ML-r²SCAN+rVV10 predicts that amorphous SiBOx (Si:B = 85:15) (remark: a learned potential made the glass) has a formation energy per atom of -2.91 eV atom⁻¹.
ML-r²SCAN+rVV10 predicts that BaSiP₂ (I-42d) (temperature: 300) has a directionally averaged lattice thermal conductivity κ_l at 300 K for a monoisotopic composition (Peierls–Boltzmann equation, r2SCAN) of 2.82 W/m·K.
ML-r2SCAN gives double perovskite Ba₂NaIO₆ a static dielectric constant κ of 12.8.
ML-r²SCAN+rVV10 gives amorphous Ge–Te–Se (43 at.% Ge, 23 at.% Te and 34 at.% Se) (remark: a learned potential made the glass) a formation energy per atom of -0.06 eV atom⁻¹.
ML-r2SCAN predicts that Pt2Te2Se (R-3m) has a bulk modulus B of 42.3 GPa.
ML-r2SCAN gives SnAgYS₄ (Imma) (remark: without LO-TO splitting) a highest-frequency Γ mode without LO–TO splitting of 339 cm⁻¹.
ML-r2SCAN predicts that a (111)-oriented surface of Au₄ScCa (P4/mmm) has a surface energy γ of 1.00 J/m2.
ML-r2SCAN predicts that Mg₂SiSb₂SeS₆ (P2₁2₁2) (temperature: 300) has a directionally averaged lattice thermal conductivity κ_l at 300 K for a monoisotopic composition (Peierls–Boltzmann equation, r2SCAN) of 1.52 W/m·K.
ML-r²SCAN with HSE06 band edges predicts that Mg replacing Cu in ScCuO₂ (R-3m) (remark: further charges may be stable) has a (+/0) level relative to the valence band maximum of 2.62 eV.
ML-HSE06 with spin–orbit coupling gives In₀.₀₆₂₅Al₀.₆₂₅Ga₀.₃₁₂₅As/Al₀.₆₂₅Ga₀.₃₇₅As on GaAs(001) (remark: this method failed a lab check) an E_c(Al₀.₆₂₅Ga₀.₃₇₅As) - E_c(In₀.₀₆₂₅Al₀.₆₂₅Ga₀.₃₁₂₅As) of 0.01 eV.
ML-r²SCAN+U predicts that MoNaP₂O₇ (P2₁/c) has an electron band mass of 4.2 m_e.
ML-r2SCAN predicts that W₂V (Fmmm) has an intrinsic resistivity at 300 K of 5.6 uOhm cm.
ML-r2SCAN predicts that AlCO₄ (P-3) has a high-frequency dielectric constant ε_∞ (r2SCAN) of 2.38.
ML-r2SCAN predicts that NbSn3O8 (Pc) has a hole effective mass m_h* of 3.14 m_e.
ML-r²SCAN+U gives La and Co on each other's sites in CoLa₃O₆ (Cmc2₁) (charge: 0) a swap energy ΔE_swap for two nearby atoms of 2.07 eV.
ML-HSE06 with spin–orbit coupling gives Zn₀.₇₅Cd₀.₁₈₇₅Mg₀.₀₆₂₅S₀.₁₂₅Se₀.₈₇₅/In₀.₃₁₂₅Al₀.₆₈₇₅As₀.₁₂₅P₀.₈₇₅ on CdS(110) (remark: this method failed a lab check) an E_c(In₀.₃₁₂₅Al₀.₆₈₇₅As₀.₁₂₅P₀.₈₇₅) - E_c(Zn₀.₇₅Cd₀.₁₈₇₅Mg₀.₀₆₂₅S₀.₁₂₅Se₀.₈₇₅) of 0.33 eV.
ML-r²SCAN+U+rVV10 predicts that CrSr₂SbO₆ (P2₁/c) has a shear modulus of 93 GPa.
an ML model of a dielectric-dependent hybrid with spin–orbit coupling predicts that AgNbO₃/PbTiO₃ on BaHf₀.₇₅Ti₀.₂₅O₃(001) (remark: this method failed a lab check) has an E_c(PbTiO₃) - E_c(AgNbO₃) of 0.38 eV.
ML-DD-r²SCANH with spin-orbit coupling gives MoW₂Ta₃LaS₁₂ (P3) an estimated energy gap of 1.31 eV.
ML-HSE06 with spin–orbit coupling predicts that Si₀.₆₂₅Ge₀.₃₇₅/MgS₀.₅Se₀.₅ on Si(001) (remark: this method failed a lab check) has an E_c(MgS₀.₅Se₀.₅) - E_c(Si₀.₆₂₅Ge₀.₃₇₅) of 0.32 eV.
ML-r2SCAN predicts that La₉Ca₃As₄N₄ (P-43m) has an α_V/3 at 300 K of 10.4 10⁻⁶/K.
ML-r²SCAN+rVV10 with HSE06 band edges gives trigonal BaMg₂As₂ (0001) with a cubic Ar (110) overlayer an E_v(Ar) - E_v(BaMg₂As₂) of -7.01 eV.
an ML model of a dielectric-dependent hybrid with spin–orbit coupling gives NaNb₀.₂₅Sb₀.₇₅O₃/SrZr₀.₅Sn₀.₅O₃ on KTaO₃(001) (remark: this method failed a lab check) an E_c(SrZr₀.₅Sn₀.₅O₃) - E_c(NaNb₀.₂₅Sb₀.₇₅O₃) of 3.10 eV.
ML-r2SCAN predicts that the (001) surface of Mg4Al (Immm) has a vacuum work function of 3.67 eV.